ML estimates for materials that may not exist (not calculations).

Formula & Method & Remark & DC dielectric constant \\
\hline
amorphous Si52La39Al9 oxide & ML-DFT (r2SCAN) & a learned potential made the glass & 11.9 \\
amorphous Hf36Si35Y29 oxide & ML-DFT (r2SCAN) & a learned potential made the glass & 12.7 \\
a-La$_{2}$O$_{3}$–SrO–GeO$_{2}$ (48.1 mol% La$_{2}$O$_{3}$, 41.5 mol% SrO, 10.4 mol% GeO$_{2}$) & ML-DFT (r2SCAN) & a learned potential made the glass & 21.4 \\
amorphous Ta86B14 oxide & ML-DFT (r2SCAN) & a learned potential made the glass & 16.9 \\